Machine-learning estimates for real and hypothetical materials (not first-principles results):

Q: What does ML-r2SCAN meta-GGA give for amorphous aluminum-carbon-nitrogen-hydrogen (8 at.% Al, 13 at.% C, 9 at.% N and 70 at.% H, 1.831 g/cm3) (remark: a learned potential made the glass)?
A: The ε(0) is 5.02.

Task: estimate the ML-r2SCAN+rVV10 result for AlCa<sub>2</sub>GaLi<sub>2</sub>N<sub>4</sub> [P2<sub>1</sub>].
Answer: electron band mass 0.50 m₀

Task: estimate the ML-r2SCAN and r2SCAN+rVV10 result for GeNTe [P3].
Answer: ε<sub>inf</sub> 9.1

Q: What does ML-DD-RSH-CAM give for Ni on Li's site in Li2CdSiN4 [Pmn21] (remark: further charges may be stable)?
A: The trap level E<sub>t</sub> − E<sub>v</sub> (0/+) is 2.82 eV.

Task: estimate the ML-r2SCAN meta-GGA result for a neutral scandium vacancy (V<sub>Sc</sub>) in CoRuSc [Cmcm] (Sc-rich limit).
Answer: energy of formation 3.63 eV

Task: estimate the ML-HSE06 hybrid DFT result for H<sub>4</sub>MgN<sub>2</sub>Te [P2<sub>1</sub>].
Answer: estimated electronic band gap 3.32 eV

Task: estimate the ML-r2SCAN meta-GGA result for a neutral Au vacancy in La2RuAuIn [P21/m] (Au-rich).
Answer: energy of formation 1.59 eV

Q: What does ML-r2SCAN meta-GGA give for crystalline W3ZrC4 on amorphous Al2O3 (remark: a learned potential made the glass)?
A: The unrelaxed work of adhesion is 1.31 J/m².

Q: What does ML-HSE06 hybrid DFT give for sulfur incorporated on the fluorine sublattice (S<sub>F</sub>) in Au<sub>2</sub>CsF<sub>7</sub> [C2/c] (remark: further charges may be stable)?
A: The trap level E<sub>t</sub> − E<sub>v</sub> (-/0) is 3.17 eV.

Task: estimate the ML-r2SCAN meta-GGA result for the (102) surface of Sr2CaRuO6 [P21/c].
Answer: E<sub>surf</sub> 0.96 J/m²

Task: estimate the ML-r2SCAN meta-GGA result for the Ac<sub>2</sub>ORe(001) surface [P4/nmm].
Answer: E<sub>surf</sub> 0.53 J/m²

Task: estimate the ML-GW (G₀W₀@HSE06) result for Cs9Sr5As3Rh3Cl19 [P63/mcm].
Answer: estimated electronic band gap 3.33 eV